Task: estimate the ML-r²SCAN result for the (3-1-24) surface of rhombohedral MgGa4Pt2 (R3, No. 146).
Answer: work function Φ 4.2 eV

Task: estimate the ML-r²SCAN result for the (11-26) surface of Mg5B6O2 (R-3m).
Answer: work function Φ 3.4 eV